Within ML-r²SCAN, SrScIn3 [I4mm] is found to have an imaginary dielectric function ε2 (interband only) at 2 eV of 21.2.
Ta₃TiC₃N [I4/mmm] was studied in ML-r²SCAN, where its imaginary dielectric function ε2 (interband only) at 3 eV equals 5.83.